Calculated results with some random noise added

α-Al2O3, carbon substituting for oxygen paired with lanthanum on the aluminum site / approximate HSE06 (remark: the host may rearrange around C_O–La_Al(+2)) / energy lowering upon pairing, C_O(+2) + La_Al(0) → C_O–La_Al(+2): 2.41 eV
baddeleyite-type HfO2, substitutional silicon on the hafnium sublattice / approximate HSE06 / E(0/-1) − E_VBM: 4.15 eV